ML-r2SCAN+rVV10 predicts that P63/mmc C(0001) on P63/mmc Zn(0001) (remark: this method failed a lab check) has a W$_{sep}$ of 0.40 J m⁻².
ML-r2SCAN+U predicts that RbLuCuO3 [Cmcm] has a formation energy from the elements of -2.26 eV per atom.
ML-r2SCAN meta-GGA gives amorphous S41Ge38In21 oxide (remark: a learned potential made the glass) a static relative permittivity of 7.23.
ML-r2SCAN+rVV10 gives ZnBe2Te3 [Cmc21] a κ$_L$ (avg., isotopically pure, 300 K, r2SCAN-BTE) of 20.7 W/(m K).
ML-r2SCAN with hybrid band edges predicts that the a-Si$_{0.6}$Zr$_{0.4}$O$_{2.2}$–4H-SiC interface (remark: a learned potential made the glass; this method failed a lab check) has an electron tunneling barrier of 1.75 eV.
ML-r2SCAN+rVV10 gives ordered ScAgTe$_{1.5}$Se$_{0.5}$ [Cm] a G of 21.6 GPa.
ML-r2SCAN+rVV10 predicts that Ni(111) on C-ended W2C(110) (ζ-Fe2N structure) (remark: this method failed a lab check) has a W$_{sep}$ of 3.71 J m⁻².
ML-r2SCAN+rVV10 with HSE06 band edges predicts that a GeO$_2$(100) (P4$_2$/mnm)/GaP(100) (F$\bar{4}$3m) heterostructure, coincidence cell 2 has a valence-band offset (GeO$_2$ minus GaP) of -2.98 eV.
ML-r2SCAN+rVV10 predicts that Cs2CdPbBr6 [C2] has a hole mass of 0.78 m_e.
ML-HSE06 + spin-orbit coupling gives In0.5625Ga0.4375As/In0.25Ga0.75As0.1875Sb0.8125 on AlP0.25Sb0.75(001) (remark: this method failed a lab check) a valence-band offset (In$_{0.5625}$Ga$_{0.4375}$As minus In$_{0.25}$Ga$_{0.75}$As$_{0.1875}$Sb$_{0.8125}$) of -0.61 eV.
ML-r2SCAN+rVV10 predicts that amorphous Ge70Zn15Sn15 oxide (remark: a learned potential made the glass) has an E of 65 GPa.
ML-r2SCAN, quasi-harmonic to first order predicts that Tl$_2$Fe$_3$Mg [I4$_1$/amd] has a direction-averaged linear expansion coefficient α$_L$(300 K) computed with the r2SCAN functional of 20.3 ×10⁻⁶ K⁻¹.
ML-r2SCAN meta-GGA predicts that GdMgZr2Al2Zn4 [P4/mmm] has a G of 59 GPa.
ML-r2SCAN+rVV10 gives a film of Re(0001) on Al-terminated V$_2$AlC(0001) (remark: this method failed a lab check) a W$_{sep}$ of 4.51 J m⁻².
ML-r2SCAN meta-GGA gives Ir$_2$Fe [P$\bar{3}$m1] a plasma frequency of 6.04 eV.
ML-HSE06 hybrid DFT gives PuCe$_2$Li$_3$Br$_6$O$_6$ [P4mm] a predicted electronic band gap of 1.42 eV.
ML-r2SCAN+rVV10 gives the (11$\bar{2}$3) facet of Hf$_3$Sn$_4$ [R$\bar{3}$m] a work function of 4.31 eV.
ML-r2SCAN meta-GGA gives Cu$_2$Al$_9$Hf$_3$Y$_4$ [R3m] a predicted electronic band gap of 0.00 eV.
ML-r2SCAN+rVV10 gives glassy (Al$_2$O$_3$)$_{0.739}$(HfO$_2$)$_{0.261}$ (remark: a learned potential made the glass) a gravimetric density of 4.43 g/cm³.
ML-r2SCAN meta-GGA gives the (001) facet of C$_{10}$H$_{26}$IKN$_2$O$_6$ [P$\bar{1}$] an ionization energy of 5.19 eV.
ML-r2SCAN+rVV10 gives amorphous Mg73C27 oxide (remark: a learned potential made the glass) an E of 107 GPa.
ML-r2SCAN meta-GGA predicts that Sn$_2$Cs$_2$O$_3$ [I2$_1$3] has a hole mass of 0.41 m_e.
ML-r2SCAN meta-GGA gives crystalline ZrC on amorphous ZrO2 (remark: a learned potential made the glass) a rigid work of separation of 2.08 J m⁻².
ML-HSE06, on the structure from r2SCANh predicts that Y$_2$Ca$_3$Sb$_4$ [P4$_1$] has an electronic contribution to the relative permittivity at the HSE06 level of 11.9.